Surrogate-model predictions

Calculations on tetragonal cadmium diarsenide (100) covered by hexagonal ruthenium(0001) with ML-estimated r2SCAN+rVV10 (remark: this method failed a lab check: work of separation) yield a work of separation of 2.21 J/m^2.
Calculations on fluorite-type nickel disilicide (110) covered by monoclinic CuAl(10-1) with ML-estimated r2SCAN+rVV10 yield a work of separation of 2 J/m^2.
Calculations on Fm-3m Ni(100) on Pmn21 Ag3PS4(010) with ML-estimated r2SCAN+rVV10 (remark: this method failed a lab check: work of separation) yield a work of separation of 2.09 J/m^2.
With ML-estimated r2SCAN+rVV10, we obtain for cubic rubidium selenide (111) covered by trigonal Ti6O(0001) (remark: this method failed a lab check: work of separation) a work of separation of 0.72 J/m^2.
With ML-estimated r2SCAN+rVV10, we obtain for orthorhombic YGe(010) covered by tetragonal dimolybdenum boride (211) a work of separation of 3.37 J/m^2.
With ML-estimated r2SCAN+rVV10, we obtain for iron(110) on vanadium carbide (110) (remark: this method has passed no lab check, and failed one on pairs that react) a work of separation of 5.06 J/m^2.
Calculations on orthorhombic LaAsTe(001) covered by tetragonal CoGa3(111) with ML-estimated r2SCAN+rVV10 (remark: this method failed a lab check: work of separation) yield a work of separation of 1.34 J/m^2.
With ML-estimated r2SCAN+rVV10, we obtain for orthorhombic Nb2B3(010) covered by cubic vanadium nitride (100) a work of separation of 3.03 J/m^2.
Calculations on hexagonal hafnium(0001) covered by hexagonal SrAg5(0001) with ML-estimated r2SCAN+rVV10 yield a work of separation of 3.14 J/m^2.
With ML-estimated r2SCAN+rVV10, we obtain for hexagonal ruthenium(10-10) covered by hexagonal titanium(0001) a work of separation of 6.09 J/m^2.
Calculations on monoclinic Ba2Bi2O5(10-1) covered by Heusler Co2MnSn(111) with ML-estimated r2SCAN+rVV10 (remark: this method failed a lab check: work of separation) yield a work of separation of 1.7 J/m^2.
With ML-estimated r2SCAN+rVV10, we obtain for α-ThSiO4(100) covered by orthorhombic potassium peroxide (110) a work of separation of 1.23 J/m^2.
Calculations on rhombohedral indium monoselenide (0001) covered by orthorhombic barium hydride (001) with ML-estimated r2SCAN+rVV10 yield a work of separation of 0.38 J/m^2.
With ML-estimated r2SCAN+rVV10, we obtain for Pm-3m CoGa(110) on P4/mmm TiAlN2(001) [rock salt (100)] a work of separation of 2.61 J/m^2.
With ML-estimated r2SCAN+rVV10, we obtain for rhombohedral AgScO2(01-12) covered by α-MoB(001) (remark: this method failed a lab check: work of separation) a work of separation of 1.87 J/m^2.
Calculations on Fm-3m AcH2(111) on P-3m1 CaMg2Sb2(0001) with ML-estimated r2SCAN+rVV10 (remark: this method failed a lab check: work of separation) yield a work of separation of 0.92 J/m^2.